We used a machine-learned model to estimate what the named method would give for every value below; these are not calculations or measurements. Some random noise has been added.

The value we adopt for the estimated HSE E_bind (neutral defects, positive = bound) of the C-Sn pair (C_Si–Sn_Si) in Si is 0.6 eV.
Using estimated r²SCAN, we find that the dopant segregation energy for B on a host lattice site located at the Si(111)/Ti$_3$Ga boundary (remark: an idealized interface) is -1.14 eV.
Property: pair binding energy (positive = bound) for neutral defects; system: a defect pair of a N vacancy and Pt at the Ga position in GaN (gallium mononitride); estimated HSE value: 3.4 eV.
With exchange and correlation described by estimated HSE, the binding energy E<sub>b</sub> (neutral defects, positive = bound) for P<sub>Si</sub>–F<sub>i</sub> in zincblende Si<sub>0.5</sub>Ge<sub>0.5</sub> (ordered alloy phase) is about 1.57 eV.
Using estimated HSE, we find that the complex binding energy for neutral defects (positive if bound) for Si on O's site next to Ta on Ce's site in ceria (CeO2) (Fm-3m) is 3.3 eV.
The relaxed work of separation (impurity left on the energetically preferred surface) that estimated r²SCAN+rVV10 assigns to the Ag(001)/MgF$_2$(110) stack with F at a dose of 1.1e15 cm^-2 between the layers (remark: this method failed a lab check: a work of adhesion's change between two substrates) is 1.29 J/m2.
For Mo$_5$Si$_3$(101) coated with NiAl(110), with S at an areal density of 9.6 nm^-2 at the boundary (remark: this method has passed no lab check, and failed one on pairs that react), we find the estimated r²SCAN+rVV10 interfacial work of separation (both surfaces relaxed, impurity retained by the one that binds it more strongly) to be 1.5 J/m2.
Estimated r²SCAN puts the segregation energy for the Ni$_3$Ge/Si(110) interface with one Se atom in place of a host Si atom (remark: an idealized interface) at -1.5 eV.
The estimated r²SCAN functional places the best-site segregation energy for the Pt$_2$Ge (Fe2P type)/Si(001) interface with the Sn_Si substitutional defect (remark: an idealized interface) at -0.94 eV.
The entry for B on a host lattice site at the buried interface of LaIr$_5$-covered Si(111) (remark: an idealized interface) records the estimated r²SCAN segregation energy (negative when the best interface site is more stable than a site inside the semiconductor) as about -0.89 eV.
The binding energy of the complex (energy cost of separating the pair) for neutral pair from neutral constituents obtained with estimated HSE for the Hᵢ–Se_As complex in zinc-blende BAs is about 1.0 eV.
Modelling the Ga-Sc pair (Ga$_{Ge}$–Sc$_{Ge}$) in zinc-blende Si$_{0.5}$Ge$_{0.5}$ (#216, ordered alloy structure) with estimated HSE, one finds that the E$_{b}$ for neutral defects (positive means attraction) is about 0.5 eV.
Q: What is the estimated HSE binding energy (positive if they attract) (between neutral defects) for the (Mn_{i}–Vac_{Ga}) defect complex in InGaZnO4 (#10, ordered alloy)? A: about 8.6 eV.
For the segregation energy (energy change on moving the dopant from inside the semiconductor to its most stable interface site) of substitutional Se on the Si site at the junction of Hf$_2$Ga and SiGe(001) (remark: an idealized interface), estimated r²SCAN yields about -2.9 eV.
We consider NiAl(110) in contact with Ni$_2$Si(210) across an interface containing 9.7 atoms/nm² of F (remark: not checked against measurements), for which the estimated r²SCAN relaxed separation energy per unit area is 0.2 J/m2.
For the Ni(001)/CaF$_2$(111) junction incorporating an amount of B equivalent to 0.33 ML (remark: not checked against measurements), the estimated r²SCAN relaxed work of separation is 0.3 J/m2.
With estimated HSE, the pairing energy (neutral pair from neutral constituents, energy cost of separating the pair) for a pair made of iron replacing tin and sulfur replacing oxygen in α-SnO is 0.9 eV.
Estimated r²SCAN predicts the relaxed interfacial work of separation for Ga(010) bonded to TiSi(001) with Cl at a coverage of 1.56 ML in between (remark: not checked against measurements) to be 0.1 J/m2.
